1. Ru4Zr3La2 (P21/c): ML-r2SCAN net magnetization 0.000 μB per atom
2. HgTm2S4 (Pnma), for T = 300 K: ML-r2SCAN lattice thermal conductivity (kL) 1.82 W/m-K
3. VCaKO4 (P212121), for T = 300 K: ML-r2SCAN median heat-carrier speed 2.65 km/s
4. Al3PtTa2 (P63/mmc): ML-r2SCAN formation energy E_f calculated with spin–orbit coupling (SOC) -0.70 eV atom⁻¹
5. CdCuAgSiSe4 (I-4), neodymium-on-cadmium substitution, at the allowed chemical potentials that minimize its formation energy: ML-r2SCAN with HSE06 band edges (remark: further charges may be stable) formation energy E_f of the defect with charge 0 for a Fermi level at the top of the valence band 1.97 eV
6. Sn4Pt2Ba3 (C2/m): ML-r2SCAN minimum unscreened ħω_p over polarizations 1.28 eV
7. Cu3Pd4Sb2 (C2/m): ML-r2SCAN free-carrier plasma energy without interband screening 5.74 eV
8. La3Si11Ir3Ru3 (I-4): ML-r2SCAN N(EF) 0.280 per eV per atom